Provenance: each value below was estimated by a machine-learned model emulating the named method, and none was calculated or measured. Some random noise has been added.

Applied to Zn substituting for Si where amorphous ZrO1.71N0.19 meets SiGe3(001) (remark: an idealized interface; a learned potential made the glass), ML-predicted r2SCAN gives the segregation energy (negative when the best interface site is more stable than a site inside the semiconductor) as about -1.4 eV.
In ML-predicted r2SCAN, the interface segregation energy (referenced to the dopant inside the semiconductor, negative if the best interface site attracts it) associated with the Bi_Si substitutional defect at the interface that Si(110) forms with Ti (remark: an idealized interface) is -0.7 eV.
Based on ML-predicted r2SCAN, the segregation energy (negative when the best interface site is more stable than a site inside the semiconductor) for substitutional Al on the Si site placed at the Mo3Ge-on-Si(110) interface (remark: an idealized interface) is estimated at -1.2 eV.
Using ML-predicted r2SCAN, we find that the interfacial dopant segregation energy for substitutional C on the Ge site placed at the Ir2Si-on-Ge(111) interface (remark: an idealized interface) is about -0.3 eV.
According to ML-predicted r2SCAN, the dopant segregation energy (positive if the dopant prefers the semiconductor interior to every interface site) for S on a host lattice site at the interface between HfNi2Si2 (relaxed from COD 1539240) and Si(111) (remark: an idealized interface) equals -2.24 eV.
The ML-predicted r2SCAN value of the best-site segregation energy for the Pt/Ge(111) heterointerface hosting substitutional Al (remark: an idealized interface) is -1.4 eV.
ML-predicted r2SCAN | substitutional Mg at the buried interface of TaGe2 (CrSi2 type)-covered Ge(111) (remark: an idealized interface) | bulk-to-interface transfer energy (dopant energy at the best interface site minus that in the semiconductor) | -1.70 eV
We report the ML-predicted r2SCAN bulk-to-interface segregation energy for the Er3Si5/Ge(001) interface with interstitial Na (remark: an idealized interface) as about -0.6 eV.
According to ML-predicted r2SCAN, the bulk-to-interface transfer energy (dopant energy at the best interface site minus that in the semiconductor) for substitutional Zn on the Si site at the interface of SiGe(001) with an overlayer of Na (remark: an idealized interface) equals about -0.3 eV.
Within ML-predicted r2SCAN, the minimum segregation energy (interface minus semiconductor interior, at the most favourable site) for Cu at an interstitial site at the boundary between Si(110) and a film of CuTe (remark: an idealized interface) comes to -1.0 eV.
The ML-predicted r2SCAN functional places the segregation energy (minimum dopant energy over interface sites minus its energy within the semiconductor) for S at an interstitial site at the interface between WSi2 and Si(001) (remark: an idealized interface) at -2.4 eV.
ML-predicted r2SCAN segregation energy per dopant atom for substitutional As on the Si site at the interface that Si(001) forms with GdSi2 (remark: an idealized interface): -1.44 eV.
As for the C_Ge substitutional defect at the boundary between Ge(110) and a film of NiSi2 (remark: an idealized interface), the best-site segregation energy with ML-predicted r2SCAN comes out at -0.4 eV.
Using ML-predicted r2SCAN, we find that the energy of segregation (dopant at the optimal interface site minus dopant in the semiconductor) for the Zr_i defect at the plane of contact between ScPd2Ga (relaxed from COD 1523491) and Si(001) (remark: an idealized interface) is -1.6 eV.
